# Machine-learning estimates (not calculations)

- ScNbO4 (scandium niobate) in #88, Sc vacancy migration, ion charge: 3, path: the easiest: ML-r2SCAN on a learned potential's paths barrier height for migration 2.62 eV